Estimated by a model fitted to DFT

ML-estimated HSE06 run on zinc-blende SiGe, interstitial C beside a vacancy on the Si site, an ordered alloy finished: energy lowering upon pairing, v_Si(-2) + C_i(0) → v_Si–C_i(-2) = 2.26 eV
estimated HSE06 run on α-quartz SiO2, first-neighbour pair formed by C at a site normally held by O and the Fe-on-Si substitution finished: E_B (neutral) = 2.6 eV
ML-HSE06 run on wurtzite GaN in P63mc, complex of magnesium at a gallium site and a hydrogen interstitial finished: binding energy (positive if they attract) (Fermi level at mid-gap) = 1.12 eV
ML-estimated HSE06 run on silicon, first-neighbour pair formed by substitutional Pt on the Si site and one Mn atom in an interstitial position finished: complex binding energy with E_F at the valence band's top = 0.46 eV
estimated HSE06 run on theta-Al2O3 in C2/m, Ba on Al's site next to N on O's site finished: complex binding energy for total charge +3 = 2.22 eV
surrogate HSE06 run on wurtzite AlN, one W atom in place of a host Al atom next to Ge substituting for Al finished: binding energy at E_F = the conduction band's bottom = 0.45 eV
ML-HSE06 run on β-Si3N4, Al_Si-Fe_Si pair finished: energy released by the reaction Al_Si(-1) + Fe_Si(-2) → Al_Si–Fe_Si(-3) = -1.16 eV
ML-predicted HSE06 run on hexagonal BN, complex of substitutional W on the B site and a single Al atom replacing B at nearest-neighbour separation finished: equilibrium binding energy at the valence band's top = 0.25 eV
estimated HSE06 run on diamond, 1NN complex of a single F interstitial with the V_C defect finished: complex binding energy, v_C(0) + F_i(-1) → v_C–F_i(-1) = 4.2 eV
ML-HSE06 run on sinoite (Si2N2O), Ti at a Si site next to Ti replacing a Si atom finished: reaction energy gain for Ti_Si(-1) + Ti_Si(0) → Ti_Si–Ti_Si(-1) = 0.45 eV
surrogate HSE06 run on 3C-SiC in F-43m, complex of a Be atom occupying a C site and Ca replacing a C atom finished: binding energy (positive if they attract) (between neutral defects) = 2.47 eV
ML-estimated HSE06 run on In0.5Ga0.5As, with In and Ga in alternate (001) planes (the real alloy is mostly random), As vacancy and the V_As defect side by side finished: binding energy (positive if they attract) (Fermi level at the conduction band's bottom) = 0.23 eV
ML-predicted HSE06 run on zinc-blende GaAs, complex of Na in place of one Ga atom and Ti at a Ga site finished: binding energy (positive if they attract) (between neutral defects) = 1.06 eV
ML-HSE06 run on rutile SnO2 in P42/mnm, Mg-on-Sn substitution next to substitutional N on the O site finished: binding energy (attraction positive) for Mg_Sn(+1) + N_O(0) → Mg_Sn–N_O(+1) = 3.16 eV
surrogate HSE06 run on Hf0.5Zr0.5O2 in hafnia's polar orthorhombic form, with Hf and Zr in alternate (001) planes, nearest-neighbor pair of Te substituting for O and C at a Hf site finished: binding energy for all-neutral constituents = 2.72 eV
surrogate HSE06 run on wurtzite ZnO, one P atom in place of a host Zn atom adjacent to a single Li atom replacing Zn finished: pair binding energy at total charge +2 = 1.56 eV
ML-estimated HSE06 run on diamond-cubic Ge, In replacing a Ge atom paired with a N_i interstitial finished: binding energy in the neutral charge state = 1.02 eV
ML-HSE06 run on InGaZnO4 in P2/m, substitutional P on the Zn sublattice beside P in place of one In atom, an ordered alloy finished: fixed-charge binding energy (q = +5) = -0.89 eV
estimated HSE06 run on bixbyite In2O3 in Ia-3, Ca_In-Zr_In complex finished: binding energy (positive if they attract) (between neutral defects) = 2.53 eV
ML-HSE06 run on monoclinic HfO2 in P21/c, one Li atom in an interstitial position adjacent to the F_O substitutional defect finished: fixed-charge binding energy (q = -2) = 0.57 eV
ML-predicted HSE06 run on monoclinic Ga2O3, substitutional Zr on the Ga site adjacent to one Co atom in an interstitial position finished: binding energy (positive if they attract) (Zr_Ga(+1) + Co_i(+2) → Zr_Ga–Co_i(+3)) = -0.91 eV
ML-estimated HSE06 run on α-quartz GeO2 in P3121, single Y atom replacing Ge with the Cl-on-O substitution as its nearest neighbour finished: binding energy (positive if they attract) (Cl_O(+1) + Y_Ge(-1) → Cl_O–Y_Ge(0)) = 1.4 eV
ML-HSE06 run on rhombohedral LaAlO3 in R-3c, indium replacing an aluminum atom beside carbon in place of one oxygen atom finished: binding energy of the complex formed via C_O(-1) + In_Al(0) → C_O–In_Al(-1) = 0.24 eV
estimated HSE06 run on wurtzite BeO, Mg_Be-O_Be pair finished: fixed-charge binding energy (q = 0) = 0.93 eV